Machine-learning estimates, not calculations

ML-r²SCAN+rVV10 predicts that P-31m Li2ZrF6(10-10) on Pm-3m Ca3SnO(100) has a separation work of 0.69 J/m².
ML-r²SCAN+rVV10 predicts that P21/m TiS3 (10-1) covered by Im-3m W (110) (remark: this method failed a lab check: work of separation) has a separation work of 3.21 J/m².